Estimates, from a fitted model

For each compound: ML-estimated lattice thermal conductivity κ_L [W/(m K)]; ML-estimated formation enthalpy [eV/atom]; ML-estimated Debye temperature θ_D [K]
Sr₀.₉₄Fe₃.₆Co₀.₄O₁₂.₀₈ (Im3̄): 2.36, -1.32, 356
Na₂Al₂SeS₃ (C2): 1.76, -1.41, 274
Ce₀.₈₉Co₀.₁Fe₃.₉Sn₁₂.₀₂: 1.43, -0.15, 263
Li₀.₉₉₅Rh₀.₀₀₅As₂: 2.18, -0.38, 286
La0.91Fe3.96Nb0.04Bi11.97: 0.84, -0.04, 170
Ba3AlBi3: 0.75, -0.92, 147
CuGeSe₂: 3.51, -0.31, 240
Ba₀.₉₁Os₁.₆Fe₂.₄Sb₁₁.₉₇: 1.69, -0.22, 280
Na2.4As0.6S0.4: 1.15, -0.79, 313
AlVCu₂ (Fm3̄m): 8.2, -0.11, 358
I0.86AlZn0.14Se2 (I-42d): 1.57, -0.77, 171
AgSe: 0.62, -0.10, 152
Sr5Al2As6: 1.37, -1.13, 264
InSnS₃ (R3̄): 1.75, -0.60, 213
LiCaSb: 2.39, -1.03, 303
Bi₆PdRu: 0.80, -0.10, 125